Surrogate-model predictions

Ti₃Se₄ (112̄0) (P6₃/m) covered by TaB (111) (Cmcm); ML-predicted r2SCAN+rVV10; work of separation per unit area 1.68 J/m2